# Properties predicted by machine learning for possibly hypothetical materials (not calculations)

Ti(CO3)2 (Pa-3), interstitial Sb
functional: an ML model of the study of a defect (r2SCAN+rVV10, against HSE06's band edges, with one trapped carrier's self-interaction removed)
remark: further charges may be stable
defect's formation energy in mid-gap, under the growth that favours it: 0.27 eV

Hf3ZrO8 (P1, no. 1), bromine atom occupying an oxygen lattice site (BrO), in the growth that favours it most
functional: ML-r2SCAN with HSE06 band edges
remark: further charges may be stable
formation energy with Fermi level in mid gap: 1.83 eV

Na2HfSi2O7 (P-1, no. 2), hafnium antisite on the silicon site (HfSi), in the growth that favours it most
functional: ML-r2SCAN with HSE06 band edges
remark: further charges may be stable
formation energy with Fermi level in mid gap: 1.58 eV

CdZnGe2P4 (I-4), Al on Zn's site, in the growth that favours it most
functional: ML-r2SCAN with HSE06 band edges
remark: further charges may be stable
formation energy with Fermi level in mid gap: 0.23 eV

Al2MoO6 (P42/mnm, no. 136), selenium atom occupying a molybdenum lattice site (SeMo), in the growth that favours it most
functional: ML-r2SCAN with HSE06 band edges
remark: further charges may be stable
formation energy with Fermi level in mid gap: 1.73 eV

BaGe2P2 (P42mc, no. 105), germanium vacancy (VGe), in the growth that favours it most
functional: ML-r2SCAN with HSE06 band edges
remark: further charges may be stable
formation energy with Fermi level in mid gap: 1.36 eV

BaZrV2O8 (P-3m1, no. 164), hydrogen interstitial (H_{i})
functional: an ML model of the study of a defect (r2SCAN, against HSE06's band edges)
remark: further charges may be stable
defect's formation energy in mid-gap, under the growth that favours it: -0.12 eV

HgZnSeS (R3m, no. 160), mercury antisite on the zinc site (HgZn), in the growth that favours it most
functional: ML-r2SCAN+rVV10 with HSE06 band edges
remark: further charges may be stable
formation energy with Fermi level in mid gap: 0.05 eV

Zn2AlSbTe2 (Cc, no. 9), magnesium atom occupying an aluminum lattice site (MgAl)
functional: an ML model of the study of a defect (r2SCAN+rVV10, against HSE06's band edges)
remark: further charges may be stable
defect's formation energy in mid-gap, under the growth that favours it: 0.28 eV

cubic perovskite SrSiO3, boron atom occupying a silicon lattice site (BSi)
functional: an ML model of the study of a defect (r2SCAN, against HSE06's band edges)
remark: further charges may be stable
defect's formation energy in mid-gap, under the growth that favours it: 1.30 eV

AgHg2InS4 (Cm), Zn on In's site
functional: an ML model of the study of a defect (r2SCAN+rVV10, against HSE06's band edges)
remark: further charges may be stable
defect's formation energy in mid-gap, under the growth that favours it: 0.46 eV

AgInSeO (Cm, no. 8), indium antisite on the silver site (InAg), in the growth that favours it most
functional: ML-r2SCAN+rVV10 with HSE06 band edges
remark: further charges may be stable
formation energy with Fermi level in mid gap: 0.87 eV

Nb2O3 (P6322), interstitial H
functional: an ML model of the study of a defect (r2SCAN, against HSE06's band edges)
remark: further charges may be stable
defect's formation energy in mid-gap, under the growth that favours it: 1.42 eV

K2BeGeS4 (C2), Al on Ge's site, in the growth that favours it most
functional: ML-r2SCAN+rVV10 with HSE06 band edges
remark: further charges may be stable
formation energy with Fermi level in mid gap: 0.04 eV

In2Ti2O7 (Fd-3m, no. 227), native titanium interstitial (Ti_{i}), in the growth that favours it most
functional: ML-r2SCAN with HSE06 band edges
remark: further charges may be stable
formation energy with Fermi level in mid gap: -1.51 eV

K3Y2MnIn4N9 (P-1), Mn on K's site, in the growth that favours it most
functional: ML-r2SCAN with HSE06 band edges
remark: further charges may be stable
formation energy with Fermi level in mid gap: 1.50 eV

Ga2O3 (R-3c, no. 167), magnesium atom occupying a gallium lattice site (MgGa), in the growth that favours it most
functional: ML-r2SCAN with HSE06 band edges
remark: further charges may be stable
formation energy with Fermi level in mid gap: 0.85 eV

BaMgSbF (P4/nmm, no. 129), cobalt atom occupying a magnesium lattice site (CoMg), in the growth that favours it most
functional: ML-r2SCAN with HSE06 band edges
remark: further charges may be stable
formation energy with Fermi level in mid gap: 0.89 eV

YScO2Se (P3m1, no. 156), selenium vacancy (VSe), in the growth that favours it most
functional: ML-r2SCAN with HSE06 band edges
remark: further charges may be stable
formation energy with Fermi level in mid gap: 0.11 eV

CsNdS2 (R-3m, no. 166), chlorine atom occupying a sulfur lattice site (ClS)
functional: an ML model of the study of a defect (r2SCAN+rVV10, against HSE06's band edges)
remark: further charges may be stable
defect's formation energy in mid-gap, under the growth that favours it: -0.62 eV

BaGe(PO4)2 (C2/m, no. 12), platinum interstitial (Pt_{i}), in the growth that favours it most
functional: ML-r2SCAN with HSE06 band edges
remark: further charges may be stable
formation energy with Fermi level in mid gap: 4.03 eV

Hf2RuPdBi2 (I-42d, no. 122), tellurium atom occupying a bismuth lattice site (TeBi), in the growth that favours it most
functional: ML-r2SCAN with HSE06 band edges
remark: further charges may be stable
formation energy with Fermi level in mid gap: 0.59 eV

BaMg5As4 (P-3m1), Eu on Mg's site, in the growth that favours it most
functional: ML-r2SCAN with HSE06 band edges
remark: further charges may be stable
formation energy with Fermi level in mid gap: 0.70 eV

LuB3As4 (I-42m, no. 121), gallium interstitial (Ga_{i})
functional: an ML model of the study of a defect (r2SCAN+rVV10, against HSE06's band edges)
remark: further charges may be stable
defect's formation energy in mid-gap, under the growth that favours it: 3.40 eV